Machine-learning estimates, not calculations

film of body-centered tetragonal In(001) on cubic VH<sub>2</sub>(111) | surrogate r2SCAN+rVV10 | ideal work of separation: 1.2 J/m^2
film of hexagonal HfB<sub>2</sub>(11-20) on tetragonal TaAs(103) | surrogate r2SCAN+rVV10 | ideal work of separation: 2.5 J/m^2
film of hexagonal Zr(10-11) on trigonal Si<sub>3</sub>N<sub>4</sub>(10-10) | surrogate r2SCAN+rVV10 (remark: this method failed a lab check: work of separation) | ideal work of separation: 3.8 J/m^2
film of tetragonal ZrH<sub>2</sub>(101) on tetragonal Nb<sub>5</sub>Te<sub>4</sub>(110) | surrogate r2SCAN+rVV10 | ideal work of separation: 1.1 J/m^2
film of cubic GaSb(110) on β-BaCu<sub>4</sub>S<sub>3</sub>(010) | surrogate r2SCAN+rVV10 | ideal work of separation: 0.4 J/m^2
film of orthorhombic BaPd(010) on hexagonal NbSe<sub>2</sub>(0001) | surrogate r2SCAN+rVV10 | ideal work of separation: 1.4 J/m^2
film of antifluorite Rh<sub>2</sub>P(110) on AlB2-type YSi<sub>2</sub>(11-20) | surrogate r2SCAN+rVV10 | ideal work of separation: 2.7 J/m^2
film of cubic FeNi<sub>3</sub>(111) on tetragonal Mo<sub>5</sub>Si<sub>3</sub>(110) | surrogate r2SCAN+rVV10 | ideal work of separation: 4.2 J/m^2